Within ML-r2SCAN meta-GGA, Sr3CuReO6 (strontium copper rhenium oxide) [C2/c] is found to have a distance to the next conduction band of its spin of 0.01 eV.

Within ML-r2SCAN meta-GGA, Gd3Al5O12 [Ia-3d] is found to have a distance to the next conduction band of its spin of 0.05 eV.

C6H4Cl2CoN2 [Pnma] was studied in ML-r2SCAN+rVV10, where its distance to the next conduction band of its spin equals 0.00 eV.

Zr2In3Mo4O25 (zirconium indium molybdenum oxide) [P-1] was studied in ML-r2SCAN+rVV10, where its distance to the next conduction band of its spin equals 0.61 eV.

Within ML-r2SCAN+U, MgZnSnMnTi4O12 [P1] is found to have a distance to the next conduction band of its spin of 0.04 eV.

Sc2MoO5 (scandium molybdenum oxide) [P-1] was studied in ML-r2SCAN meta-GGA, where its distance to the next conduction band of its spin equals 0.39 eV.

Within ML-r2SCAN+U, Ba9Ni7O21 (barium nickel oxide) [R-3c] is found to have a distance to the next conduction band of its spin of 0.00 eV.

Y2CoPbO6 [P21/c] was studied in ML-r2SCAN meta-GGA, where its distance to the next conduction band of its spin equals 0.30 eV.

Within ML-r2SCAN+U, NiGeO2 [P1] is found to have a distance to the next conduction band of its spin of 0.21 eV.

Within ML-r2SCAN+U, Tl3MoFeO6 (thallium molybdenum iron oxide) [C2] is found to have a distance to the next conduction band of its spin of 0.02 eV.

Cs2NpPu2Te6 (cesium neptunium plutonium telluride) [C2/m] was studied in ML-r2SCAN+rVV10, where its distance to the next conduction band of its spin equals 0.01 eV.

K2LiCrF6 (potassium lithium chromium fluoride) [Fm-3m] was studied in ML-r2SCAN+U, where its distance to the next conduction band of its spin equals 0.07 eV.

Al2VBr8 [C2/c] was studied in ML-r2SCAN+U+rVV10, where its distance to the next conduction band of its spin equals 0.01 eV.

Within ML-r2SCAN+U+rVV10, MnCd2O6 [Cmce] is found to have a distance to the next conduction band of its spin of 0.03 eV.

mullite-type PrMn2O5 was studied in ML-r2SCAN+U, where its distance to the next conduction band of its spin equals 0.01 eV.

Ba2PbMnBr8 (barium lead manganese bromide) [P2/m] was studied in ML-r2SCAN+U+rVV10, where its distance to the next conduction band of its spin equals 0.11 eV.